Estimates, from a fitted model

# ML-estimated thermal conductivity [W/(m K)]; ML-estimated volume per atom V₀ [Å³/atom]; ML-estimated incompressibility [GPa]; ML-estimated Debye temperature [K]; ML-estimated T_m [kelvin]
ScSi0.08Ni0.92Sb, 4.87, 18.71, 104, 388, 1692
Rb2AgGe2Cl7, 0.390, 29.3, 14.5, 154, 513
CoCuP, 12.7, 11.71, 153, 379, 1286
K4PrMg2F11, 1.96, 14.90, 53, 394, 1261
ZnSb2Se4, 0.85, 26.4, 28.0, 173, 850
Na6ZnTe4 (P63mc), 1.07, 30.1, 22.5, 191, 1106
Er4Ga2O9, 4.95, 13.46, 144, 419, 2229
Ce0.98Pr0.02O1.935, 10.5, 13.35, 205, 453, 2866